Estimates for ideal, clean interfaces

| Crystal | Method | Remark | Work of separation [J/m²] |
|---|---|---|---|
| Pt<sub>3</sub>Si (10-1) deposited on Bi<sub>2</sub>TeO<sub>5</sub> (100) | surrogate r2SCAN+rVV10 | this method failed a lab check: work of separation | 0.88 |